# Learned estimates of DFT results for real and hypothetical materials

TiFr₂Rb₂SiF₁₂ [#164] | ML-r²SCAN | B0 24 GPa
Cd3MgSe4 [P-43m], Cd vacancy, in the growth that favours it most | ML-r2SCAN+rVV10 with HSE06 band edges (remark: further charges may be stable) | formation energy with the Fermi level at midgap 1.9 eV
CrLi₄SbO₆ [#5], lithium–antimony anti-site defect pair, charge: 0 | ML-r²SCAN | site-exchange energy for two neighboring atoms 2.5 eV
Tl₁₅Ti₅Y₆La₉S₄₀ [#11] | ML-r2SCAN+rVV10 | effective mass of holes 1.3 m₀
bismuth indium sulfide BiIn₃S₄ [#9], Zn-for-Bi substitution | ML-r2SCAN+rVV10 with HSE06 band edges (remark: further charges may be stable) | (+1/0) thermodynamic transition level above the valence band edge 1.2 eV
junction between β-Al₁.₅Ga₀.₅O₃ and β-Al₀.₇₅In₀.₂₅GaO₃ on β-Al₀.₇₅In₀.₂₅GaO₃(010) | an ML model of a dielectric-dependent hybrid + spin-orbit coupling (remark: this method failed a lab check) | valence band offset ΔEv (positive if lower in β-Al₀.₇₅In₀.₂₅GaO₃) -0.2 eV
hafnium vanadium oxide HfV₁₁O₃₀ [#6] | ML-r2SCAN+U | effective mass of holes 7 m₀
FeGeF7 [C2221] | ML-r2SCAN+U (remark: without LO-TO splitting) | maximum zone-center phonon frequency (no LO-TO splitting) 715 cm⁻¹